# Output of a DFT surrogate for real and hypothetical materials (not first-principles results)

ML-HSE06 run on BaSrCaMoO6 [F-43m] finished: estimated band gap = 3.44 eV
ML-HSE06 run on Sn2TiO4 [P42/mbc, #135] finished: estimated band gap = 1.86 eV
ML-HSE06 run on Ga3CuSb2Te2 [Fmmm, #69] finished: estimated band gap = 0.28 eV
ML-HSE06 run on Sn3Mg8Se14 [P2/c, #13] finished: estimated band gap = 1.14 eV
ML-HSE06 run on Au3ScN4 [Cmc21, #36] finished: estimated band gap = 1.30 eV
ML-HSE06 run on NbHo3O7 [P1, #1] (remark: 4f levels left out) finished: estimated band gap = 4.55 eV
ML-HSE06 run on AlV2Cl6F·2H2O [C2/m, #12] finished: estimated band gap = 3.66 eV
ML-HSEsol run on Ga2FeF9 [P-3c1, #165] finished: estimated band gap = 5.51 eV
ML-HSE06 run on BiCsRb2F6 [Fm-3m, #225] finished: estimated band gap = 5.78 eV
ML-HSE06 run on K6AsSb [P-6m2, #187] finished: estimated band gap = 0.65 eV
ML-HSE06 run on BaAcO2H [I212121] finished: estimated band gap = 4.25 eV
ML-HSEsol run on IrIn5Si3O15 [P21/m, #11] finished: estimated band gap = 1.99 eV
ML-HSE06 run on Ba2Sr6Cu3Tl5O24 [P2] finished: estimated band gap = 0.56 eV
ML-HSE06 run on C10H12F6NO2P [P-1, #2] finished: estimated band gap = 4.63 eV
ML-HSE06 run on Th3Sc3AlAs2 [P3] finished: estimated band gap = 0.00 eV
ML-HSE06 run on PtIr3Ga4V4 [P-6m2, #187] finished: estimated band gap = 0.00 eV
ML-HSE06 run on Sr2Ir3CuSn4 [P-4m2] finished: estimated band gap = 0.00 eV
ML-HSE06 run on Y11GePdSe6S2 [P-3m1] finished: estimated band gap = 0.00 eV
ML-HSE06 run on C17H18O3S [P-1, #2] finished: estimated band gap = 4.19 eV
ML-HSE06 run on ZrLaMg2O6 [C2/m, #12] finished: estimated band gap = 0.00 eV
ML-HSE06 run on Bi4Ge5RuO18 [P1, #1] finished: estimated band gap = 2.62 eV
ML-HSE06 run on LiV4OF11 [P1] finished: estimated band gap = 2.59 eV
ML-HSEsol run on Sn15Cd8TiMg8Sb32 [P-4, #81] finished: estimated band gap = 0.67 eV
ML-HSE06 run on WYbNiLiO6 [R3, #146] finished: estimated band gap = 3.86 eV